Properties predicted by machine learning for known or invented materials

| Formula | Symmetry | Method | Long-wavelength refractive index |
|---|---|---|---|
| BiY$_3$Te$_6$ | P2$_1$/m, #11 | ML-r²SCAN shifted to the HSE06 gap | 3.43 |
| Pb$_8$InRb$_5$ | R$\bar{3}$m, #166 | ML-r²SCAN shifted to the HSE06 gap | 4.49 |
| NiCa$_2$F$_6$ | P4$_2$/mnm, #136 | ML-r²SCAN+U shifted to the HSE06 gap | 1.437 |
| Mg3NF3 | Pm-3m | ML-r²SCAN shifted to the HSE06 gap | 1.62 |